Surrogate-model predictions

We ran surrogate r2SCAN+rVV10 on R-3m Pt2Te3(0001) on top of P6/mmm YSi2(10-11) and found that its interfacial work of separation is 0.63 J/m².

When I4/mmm WSi2(101) on P63/mmc V2AlC(0001) is calculated with surrogate r2SCAN+rVV10, the interfacial work of separation is 4.6 J/m².

When Ca(111)/Ca-terminated CaZrO3(010) is calculated with surrogate r2SCAN+rVV10 (remark: this method failed a lab check: a work of adhesion's change between two substrates), the interfacial work of separation is 0.97 J/m².

We ran surrogate r2SCAN+rVV10 on Pm-3m Mg3NF3(100) on top of Pnma BaCu2Se2(100) and found that its interfacial work of separation is 1.21 J/m².

We ran surrogate r2SCAN+rVV10 on P63/mmc Co(0001) on top of C2/m CuAl(11-2) and found that its interfacial work of separation is 3.37 J/m².

When P-3m1 Ta2C(01-11) on top of F-43m ZnS(100) is calculated with surrogate r2SCAN+rVV10 (remark: this method failed a lab check: work of separation), the interfacial work of separation is 2.23 J/m².

When Immm Na2PtO2(001) on F-43m GaP(110) is calculated with surrogate r2SCAN+rVV10, the interfacial work of separation is 0.47 J/m².

We ran surrogate r2SCAN+rVV10 on P4/mmm TiAlN2(110) [rock salt (100)] on F-43m CdS(110) (remark: this method failed a lab check: work of separation) and found that its interfacial work of separation is 0.74 J/m².

When Im-3m Na(110) on top of Fm-3m LiCl(100) is calculated with surrogate r2SCAN+rVV10 (remark: this method failed a lab check: work of separation), the interfacial work of separation is 0.23 J/m².

When P-3m1 Sb2Te(0001) on P-6m2 ZrTe(11-20) is calculated with surrogate r2SCAN+rVV10, the interfacial work of separation is 0.88 J/m².

We ran surrogate r2SCAN+rVV10 on Pm-3m MgAg(110) on top of Fm-3m Ni(110) and found that its interfacial work of separation is 2.87 J/m².

We ran surrogate r2SCAN+rVV10 on P4/mmm Sr2Nb5O9(001) on top of P-3m1 La2O2Se(01-11) (remark: this method failed a lab check: work of separation) and found that its interfacial work of separation is 1.24 J/m².

When Im-3m Fe(110) on top of R-3m NaTmS2(10-14) is calculated with surrogate r2SCAN+rVV10 (remark: this method failed a lab check: work of separation), the interfacial work of separation is 1.71 J/m².

We ran surrogate r2SCAN+rVV10 on Pnnm InS(100) on P-43m Cu3TaTe4(100) and found that its interfacial work of separation is 0.37 J/m².

We ran surrogate r2SCAN+rVV10 on P-3m1 CaZn2As2(0001) on top of P-31m SrSb2O6(11-20) and found that its interfacial work of separation is 0.89 J/m².

When Cmc21 Gd3GaO6(110) on top of I41/amd TiO2(101) is calculated with surrogate r2SCAN+rVV10, the interfacial work of separation is 1.57 J/m².

When Fd-3m LaRh2(100) on top of Fm-3m Ag(100) is calculated with surrogate r2SCAN+rVV10, the interfacial work of separation is 2.29 J/m².

We ran surrogate r2SCAN+rVV10 on P63/mmc Tm(10-11) on top of R-3m PtCoO2(01-12) and found that its interfacial work of separation is 4.67 J/m².

We ran surrogate r2SCAN+rVV10 on P63/mmc Dy(10-11) on top of P4/mmm CoPt(101) and found that its interfacial work of separation is 3.87 J/m².

When P4/mmm CoPt(001) on Pnma Ru2Si(100) is calculated with surrogate r2SCAN+rVV10, the interfacial work of separation is 4.32 J/m².

When R-3m SmSI(0001) on top of Pnma GeSe(100) is calculated with surrogate r2SCAN+rVV10, the interfacial work of separation is 0.22 J/m².

When I4/mcm W2B(001) on top of Cmcm LaRh(010) is calculated with surrogate r2SCAN+rVV10, the interfacial work of separation is 3.44 J/m².

We ran surrogate r2SCAN+rVV10 on P6/mmm LaGa2(10-11) on Pm-3m LuPd(110) and found that its interfacial work of separation is 1.97 J/m².

When Fm-3m VN(100) on top of P4/nmm SrTiN2(001) is calculated with surrogate r2SCAN+rVV10 (remark: this method failed a lab check: work of separation), the interfacial work of separation is 0.9 J/m².

When Fm-3m PrH2(110) on I4/m Hf5Te4(110) is calculated with surrogate r2SCAN+rVV10, the interfacial work of separation is 1.1 J/m².

We ran surrogate r2SCAN+rVV10 on Fm-3m HfN(100) on R-3 Y6WO12(01-12) (remark: this method failed a lab check: work of separation) and found that its interfacial work of separation is 1.76 J/m².

We ran surrogate r2SCAN+rVV10 on P63/mmc Ru(0001) on top of R-3m TlSbTe2(01-12) (remark: this method failed a lab check: work of separation) and found that its interfacial work of separation is 2.1 J/m².

We ran surrogate r2SCAN+rVV10 on Fm-3m Cu(111) on R-3m Sr3P2O8(01-12) (remark: this method failed a lab check: work of separation) and found that its interfacial work of separation is 0.73 J/m².

When Fm-3m Rh(110) on top of Fm-3m Ag(111) is calculated with surrogate r2SCAN+rVV10, the interfacial work of separation is 2.84 J/m².

When Pm-3m TiTc(100) on top of P-31m PbSb2O6(11-20) is calculated with surrogate r2SCAN+rVV10 (remark: this method failed a lab check: work of separation), the interfacial work of separation is 3.59 J/m².

When P63/mmc CrSb(10-10) on top of Pm-3m Ti3AlC(100) is calculated with surrogate r2SCAN+rVV10, the interfacial work of separation is 2.89 J/m².

We ran surrogate r2SCAN+rVV10 on I4/mmm Sr3Ti2O7(001) on F-43m LiAlSi(100) and found that its interfacial work of separation is 1.46 J/m².